Estimated by a model fitted to DFT

ML-predicted r2SCAN+rVV10 predicts that a film of R-3c Ni3C(01-12) on R-3m TlBiTe2(0001) (remark: this method failed a lab check: work of separation) has a work of separation of 1.63 J/m².
ML-predicted r2SCAN+rVV10 gives I-4 ZnIn2Te4(100) on Cmcm InI(001) a work of separation of 0.23 J/m².
ML-predicted r2SCAN+rVV10 gives C2/m Ta2Te3(20-1) on P42/mmc PtS(101) (remark: this method failed a lab check: work of separation) a work of separation of 0.52 J/m².
ML-predicted r2SCAN+rVV10 gives a film of Im-3m Mo(110) on Pm-3m LaZn(100) a work of separation of 3.56 J/m².
ML-predicted r2SCAN+rVV10 predicts that a film of Fm-3m NdSb(100) on Pnma Pd3B(001) has a work of separation of 2.02 J/m².
ML-predicted r2SCAN+rVV10 gives a film of P63/mmc Ta4AlC3(0001) on Pbam Ru5Si3(110) a work of separation of 5.27 J/m².
ML-predicted r2SCAN+rVV10 gives a film of Fm-3m HfN(100) on P63/mmc MoS2(0001) (remark: this method failed a lab check: work of separation) a work of separation of 1.21 J/m².
ML-predicted r2SCAN+rVV10 predicts that a film of P4/mmm CuAu(110) on Pm-3m YB6(110) has a work of separation of 2.42 J/m².
ML-predicted r2SCAN+rVV10 gives P63/mmc Co(0001) on Pnma BaCO3(100) (remark: this method failed a lab check: work of separation) a work of separation of 0.51 J/m².
ML-predicted r2SCAN+rVV10 predicts that C2/c SrAl4O7(100) on P63mc BeO(10-10) has a work of separation of 0.98 J/m².
ML-predicted r2SCAN+rVV10 gives Cmcm TiSi2(021) on C2/m Ni3Sn4(20-1) a work of separation of 2.67 J/m².
ML-predicted r2SCAN+rVV10 predicts that a film of P63/mcm Nb5N6(0001) on Pm-3m LaZn(100) has a work of separation of 2.13 J/m².
ML-predicted r2SCAN+rVV10 predicts that a film of I41/amd MoB(001) on F-43m InSb(100) (remark: this method failed a lab check: work of separation) has a work of separation of 1.66 J/m².
ML-predicted r2SCAN+rVV10 predicts that a film of Fd-3m NdMg2(111) on Fd-3m LaRh2(111) has a work of separation of 2.51 J/m².
ML-predicted r2SCAN+rVV10 predicts that a film of P42/mnm IrO2(101) on P-3m1 HfTe2(0001) has a work of separation of 0.46 J/m².
ML-predicted r2SCAN+rVV10 gives a film of Fm-3m PrH2(111) on Ibam Ba2ZnAs2(110) (remark: this method failed a lab check: work of separation) a work of separation of 0.58 J/m².